Predictions of a model fitted to DFT:

Task: estimate the ML-r2SCAN+rVV10 result for the single-layer h-BN/PtTe interface.
Answer: ideal work of separation (unrelaxed) 0.26 J m-2

Task: estimate the ML-r2SCAN+rVV10 result for the single-layer antimonene/ZrSiS interface.
Answer: ideal work of separation (unrelaxed) 0.29 J m-2

Q: What does ML-r2SCAN+rVV10 give for the single-layer Bi₂Te₃/TaN(100) interface?
A: The ideal work of separation (unrelaxed) is 1.54 J m-2.

Q: What does ML-r2SCAN+rVV10 give for the single-layer GaSe/Ru(10-11) interface?
A: The ideal work of separation (unrelaxed) is 1.23 J m-2.

Task: estimate the ML-r2SCAN+rVV10 result for the single-layer ZrS₃/Ir(110) interface.
Answer: ideal work of separation (unrelaxed) 3.42 J m-2

Task: estimate the ML-r2SCAN+rVV10 result for the single-layer BiOBr/Os(10-10) interface.
Answer: ideal work of separation (unrelaxed) 0.64 J m-2

Task: estimate the ML-r2SCAN+rVV10 result for monolayer PtSe2 on Ru(11-20).
Answer: ideal work of separation (unrelaxed) 3.88 J m-2

Q: What does ML-r2SCAN+rVV10 give for the single-layer arsenene/HfSiS interface?
A: The ideal work of separation (unrelaxed) is 0.27 J m-2.

Task: estimate the ML-r2SCAN+rVV10 result for the single-layer GaSe/Au(100) interface.
Answer: ideal work of separation (unrelaxed) 0.55 J m-2

Task: estimate the ML-r2SCAN+rVV10 result for the single-layer MoSi₂N₄/NiSi₂(110) interface.
Answer: ideal work of separation (unrelaxed) 0.34 J m-2

Task: estimate the ML-r2SCAN+rVV10 result for monolayer GaS on Ir(100).
Answer: ideal work of separation (unrelaxed) 1.44 J m-2

Task: estimate the ML-r2SCAN+rVV10 result for the single-layer SnS₂/Al(110) interface.
Answer: ideal work of separation (unrelaxed) 7.56 J m-2

Q: What does ML-r2SCAN+rVV10 give for the single-layer GeS/AuAl₂(111) interface?
A: The ideal work of separation (unrelaxed) is 1.24 J m-2.

Task: estimate the ML-r2SCAN+rVV10 result for the single-layer SnS₂/Cu(110) interface.
Answer: ideal work of separation (unrelaxed) 4.36 J m-2

Q: What does ML-r2SCAN+rVV10 give for the single-layer ZrSe₂/In(001) interface?
A: The ideal work of separation (unrelaxed) is 0.50 J m-2.

Q: What does ML-r2SCAN+rVV10 give for the single-layer SnSe₂/Mg(0001) interface?
A: The ideal work of separation (unrelaxed) is 6.53 J m-2.

Q: What does ML-r2SCAN+rVV10 give for the single-layer Bi₂Te₃/Pd(100) interface?
A: The ideal work of separation (unrelaxed) is 2.42 J m-2.

Q: What does ML-r2SCAN+rVV10 give for the single-layer GaSe/Ru(10-10) interface?
A: The ideal work of separation (unrelaxed) is 1.25 J m-2.

Q: What does ML-r2SCAN+rVV10 give for the single-layer BiOI/CuZn(110) interface?
A: The ideal work of separation (unrelaxed) is 0.34 J m-2.

Q: What does ML-r2SCAN+rVV10 give for the single-layer α-In₂Se₃ (octahedral In down)/Ir(100) interface?
A: The ideal work of separation (unrelaxed) is 3.50 J m-2.

Task: estimate the ML-r2SCAN+rVV10 result for the single-layer SnSe/TiS₂ interface.
Answer: ideal work of separation (unrelaxed) 0.41 J m-2

Q: What does ML-r2SCAN+rVV10 give for the single-layer Sb₂Te₃/TaN(110) interface?
A: The ideal work of separation (unrelaxed) is 2.97 J m-2.

Q: What does ML-r2SCAN+rVV10 give for the single-layer Sb₂Te₃/Zn(0001) interface?
A: The ideal work of separation (unrelaxed) is 0.49 J m-2.

Task: estimate the ML-r2SCAN+rVV10 result for the single-layer GaSe/Nb₂CS₂ interface.
Answer: ideal work of separation (unrelaxed) 0.28 J m-2

Q: What does ML-r2SCAN+rVV10 give for monolayer WSe2 on NbSe2?
A: The ideal work of separation (unrelaxed) is 0.32 J m-2.

Q: What does ML-r2SCAN+rVV10 give for monolayer HfSe2 on Mg(0001)?
A: The ideal work of separation (unrelaxed) is 0.55 J m-2.

Task: estimate the ML-r2SCAN+rVV10 result for monolayer SnS2 on Pb(111).
Answer: ideal work of separation (unrelaxed) 0.50 J m-2

Q: What does ML-r2SCAN+rVV10 give for the single-layer MoTe₂/Re(10-10) interface?
A: The ideal work of separation (unrelaxed) is 1.61 J m-2.

Q: What does ML-r2SCAN+rVV10 give for monolayer SnSe on Pb(100)?
A: The ideal work of separation (unrelaxed) is 0.48 J m-2.

Task: estimate the ML-r2SCAN+rVV10 result for the single-layer ZrS₂/ZrSiTe interface.
Answer: ideal work of separation (unrelaxed) 0.26 J m-2

Q: What does ML-r2SCAN+rVV10 give for the single-layer PtTe₂/NiTe₂ interface?
A: The ideal work of separation (unrelaxed) is 0.40 J m-2.

Task: estimate the ML-r2SCAN+rVV10 result for the single-layer PbI₂/Au(111) interface.
Answer: ideal work of separation (unrelaxed) 0.40 J m-2